Surrogate-model predictions for known or invented materials (not calculations).

crystal	symmetry	system	theory	remark	result
P42/mnm RuIn3(101) on Pnma Ba3GeO(010)	-	-	ML-r²SCAN+rVV10 with HSE06 band edges	-	valence offset (film less substrate) -0.14 eV
hexagonal close-packed Os(10-11)/tetragonal AgGaSe2(103)	-	-	ML-r²SCAN+rVV10	this method failed a lab check	work of separation 2.56 J/m²
NiCrO4	C2/m	interstitial O	ML-r²SCAN with HSE06 band edges	further charges may be stable	transition level above valence band (+1/0) 1.34 eV
Cu2AuNbS4	P-42m	-	ML-r²SCAN	-	electronic permittivity by r2SCAN 6.33
amorphous Si67B22Al11 oxide	-	-	ML-r²SCAN+rVV10	a learned potential made the glass	formation energy -2.89 eV/atom
Ba3SiO	Pnma	neutral Ba vacancy, Ba-rich	ML-r²SCAN	-	formation energy 1.71 eV
P-6m2 NbN(10-10) on F-43m BP(110)	-	-	ML-r²SCAN+rVV10	this method failed a lab check	work of separation 1.52 J/m²
Al2MnScSe5	Cmc21	-	ML-r²SCAN+rVV10	-	bulk modulus 35.9 GPa
Sn3Sb4	P-43m	-	ML-HSE06, on the structure from r²SCANh	-	electronic permittivity in HSE06 18.0
single-layer MoS2 on a Rh(110) electrode	-	-	ML-r²SCAN+rVV10	-	unrelaxed work of separation 1.90 J/m²
(010)-oriented Ca2BiPdO6 surface	P21/c	-	ML-RPBE	-	adsorption energy of Cl by RPBE -0.17 eV
Ba0.5Sr0.5Hf0.75Ti0.25O3/Sr0.5Ca0.5HfO3 on KNbO3(001)	-	-	an ML model of a dielectric-dependent hybrid + SOC	this method failed a lab check	electron barrier from the first layer into the second 1.58 eV